These calculated values have been blurred a little, so none is exact

The S_O-Si_Hf complex in monoclinic HfO2 was studied in approximate HSE06 (remark: some electrons of S_O–Si_Hf(-2) may be the host's own; a level of S_O–Si_Hf may be missing), where its energy of the 0/-2 transition above the valence band top equals 5.28 eV. Within approximate HSE06, the V_Al-V_O complex in α-Al2O3 is found to have a ε(+1/0) referenced to the valence band edge of 0.73 eV.